Calculated results with some random noise added

Calculations on Hf(i) carrying total charge +4 in GeO2 (rutile) with approximate r2SCAN (remark: In r2SCAN a form with the displaced host atom further from the guest, or the host further rearranged, lies up to 0.7 eV below the lowest compact form) yield a hopping barrier for long-range diffusion (along [0 0 1]) of 2.1 eV.